{"formula": "triclinic Y2Se2O", "sg": "P-1", "case": "300 K", "xc": "ML-r2SCAN+rVV10", "heat-capacity-weighted mean anharmonic linewidth relative to frequency (%)": 1.68}
{"formula": "rhombohedral Li3BaMnN3", "sg": "R-3", "case": "300 K", "xc": "ML-DFT (r2SCAN)", "heat-capacity-weighted mean anharmonic linewidth relative to frequency (%)": 2.49}
{"formula": "monoclinic BaNi(SeO4)2", "sg": "C2/m", "case": "300 K", "xc": "ML-r2SCAN+U", "heat-capacity-weighted mean anharmonic linewidth relative to frequency (%)": 5.17}
{"formula": "EuAgF4", "sg": "I4/mcm", "case": "at 300 K", "xc": "ML-DFT (r2SCAN)", "heat-capacity-weighted mean anharmonic linewidth relative to frequency (%)": 5.42}
{"formula": "rhombohedral MgGePS", "sg": "R3m", "case": "300 K", "xc": "ML-DFT (r2SCAN)", "heat-capacity-weighted mean anharmonic linewidth relative to frequency (%)": 0.85}
{"formula": "orthorhombic LaCdAsSe", "sg": "Pmmn", "case": "300 K", "xc": "ML-r2SCAN+rVV10", "heat-capacity-weighted mean anharmonic linewidth relative to frequency (%)": 2.37}
{"formula": "NbHTe2", "sg": "C2221", "case": "at 300 K", "xc": "ML-r2SCAN+rVV10", "heat-capacity-weighted mean anharmonic linewidth relative to frequency (%)": 0.76}
{"formula": "Li3Ca2SbO6", "sg": "C2/m", "case": "at 300 K", "xc": "ML-DFT (r2SCAN)", "heat-capacity-weighted mean anharmonic linewidth relative to frequency (%)": 6.53}
{"formula": "rhombohedral ZnAlPTe", "sg": "R3m", "case": "300 K", "xc": "ML-DFT (r2SCAN)", "heat-capacity-weighted mean anharmonic linewidth relative to frequency (%)": 0.58}
{"formula": "monoclinic In2VCl8", "sg": "C2/c", "case": "300 K", "xc": "ML-r2SCAN+U+rVV10", "heat-capacity-weighted mean anharmonic linewidth relative to frequency (%)": 3.95}
{"formula": "tetragonal BeInGaS4", "sg": "I-4", "case": "300 K", "xc": "ML-r2SCAN+rVV10", "heat-capacity-weighted mean anharmonic linewidth relative to frequency (%)": 0.86}
{"formula": "tetragonal Mn2ZrS4", "sg": "P4122", "case": "300 K", "xc": "ML-DFT (r2SCAN)", "heat-capacity-weighted mean anharmonic linewidth relative to frequency (%)": 3.63}
{"formula": "monoclinic disodium diselenide", "sg": "P21/c", "case": "300 K", "xc": "ML-DFT (r2SCAN)", "heat-capacity-weighted mean anharmonic linewidth relative to frequency (%)": 5.79}
{"formula": "orthorhombic Ba3CuSb2O9", "sg": "Cmc21", "case": "300 K", "xc": "ML-r2SCAN+U", "heat-capacity-weighted mean anharmonic linewidth relative to frequency (%)": 3.14}
{"formula": "Ga2S5", "sg": "C2/m", "case": "at 300 K", "xc": "ML-r2SCAN+rVV10", "heat-capacity-weighted mean anharmonic linewidth relative to frequency (%)": 2.45}
{"formula": "orthorhombic MgGa2SiAs4", "sg": "I212121", "case": "300 K", "xc": "ML-r2SCAN+rVV10", "heat-capacity-weighted mean anharmonic linewidth relative to frequency (%)": 0.52}